Surrogate-model predictions

Calculations on interstitial Ar (Ar(i)) diffusion in zircon-type hafnium silicate (neutral) with ML-predicted r2SCAN meta-GGA yield a migration barrier of 0.15 eV.